Estimated by a model fitted to DFT

Calculations on Pm-3m ScAl3(100) on Fm-3m HfO2(111) with estimated r2SCAN+rVV10 (remark: this method failed a lab check: work of separation) yield an interfacial work of separation of 1.14 J m-2.
With estimated r2SCAN+rVV10, we obtain for Ti2AlC(0001) (P6_3/mmc) on Ca3WO6(10-1) (P2_1/c) (remark: this method failed a lab check: work of separation) an interfacial work of separation of 3.04 J m-2.
Calculations on LiF(110) covered by Pd(111) with estimated r2SCAN+rVV10 (remark: this method failed a lab check: a work of adhesion's change between two substrates) yield an interfacial work of separation of 0.66 J m-2.
With estimated r2SCAN+rVV10, we obtain for Ag(111) (Fm-3m) on SrCuAs(11-20) (P6_3/mmc) (remark: this method failed a lab check: work of separation) an interfacial work of separation of 1.4 J m-2.
Calculations on TiC(100) (Fm-3m) on BaS(100) (Fm-3m) with estimated r2SCAN+rVV10 (remark: this method failed a lab check: work of separation) yield an interfacial work of separation of 0.71 J m-2.
Calculations on NiAs(10-10) (P6_3/mmc) on Sr(0001) (P6_3/mmc) with estimated r2SCAN+rVV10 yield an interfacial work of separation of 2.22 J m-2.
With estimated r2SCAN+rVV10, we obtain for Ra(110) (Im-3m) on BN(110) (F-43m) (remark: this method failed a lab check: work of separation) an interfacial work of separation of 1.2 J m-2.
With estimated r2SCAN+rVV10, we obtain for LaCuO3(01-12) (R-3c) on Pt3Ge(112) (I4/mcm) an interfacial work of separation of 2.79 J m-2.
With estimated r2SCAN+rVV10, we obtain for MgAu(110) (Pm-3m) on Cu2GeS3(010) (Cc) (remark: this method failed a lab check: work of separation) an interfacial work of separation of 1.18 J m-2.
Calculations on CrB(010) (Cmcm) on SrS2(001) (I4/mcm) with estimated r2SCAN+rVV10 (remark: this method failed a lab check: work of separation) yield an interfacial work of separation of 2.66 J m-2.
Calculations on Ti3O(0001) (P-31c) on Li2S(111) (Fm-3m) with estimated r2SCAN+rVV10 (remark: this method failed a lab check: work of separation) yield an interfacial work of separation of 1.02 J m-2.
Calculations on NbSi2(0001) covered by Cu(001) with estimated r2SCAN+rVV10 (remark: this method has passed no lab check, and failed one on pairs that react) yield an interfacial work of separation of 3.57 J m-2.
With estimated r2SCAN+rVV10, we obtain for CuAlS2(101) (I-42d) on InGaP2(112) (P-4m2) [zincblende (110)] an interfacial work of separation of 0.95 J m-2.
Calculations on Ta(110) (Im-3m) on Co2Al9(001) (P2_1/c) with estimated r2SCAN+rVV10 yield an interfacial work of separation of 4.2 J m-2.
With estimated r2SCAN+rVV10, we obtain for Ag2F(10-10) (P-3m1) on FeRh(110) (Pm-3m) an interfacial work of separation of 2.42 J m-2.
Calculations on LaPt2(110) (Fd-3m) on ZrB2(10-11) (P6/mmm) with estimated r2SCAN+rVV10 yield an interfacial work of separation of 3.09 J m-2.